Q: What does ML-r²SCAN+rVV10 give for glassy Ge0.42Se0.36Te0.22 (remark: a learned potential made the glass)?
A: The per-atom formation energy is -0.1 eV/atom.